Task: estimate the ML model of the study of adsorption in HSE06+D4 (starting from r2SCAN's structures) result for the (101) facet of Sc3IrTe8 (scandium iridium telluride) (Pmma, No. 51).
Answer: energy change on oxygen adsorption using the HSE06 hybrid functional with Grimme's D4 dispersion -0.01 eV

Task: estimate the ML-BEEF-vdW, on RPBE's structures result for the (0001) surface of PdAg6Au (P-6m2).
Answer: E_ads(O) from BEEF-vdW 1.87 eV

Q: What does an ML model of the study of adsorption in HSE06 (starting from r2SCAN's structures) give for the (110) surface of K2SrAl4Si4 (I4/mmm)?
A: The HSE06-calculated oxygen adsorption energy ΔE_O is -1.42 eV.

Task: estimate the ML-DFT (r2SCAN) result for the (201) surface of W3Ru2 (P4/mbm).
Answer: N adsorption energy (r2SCAN) -2.03 eV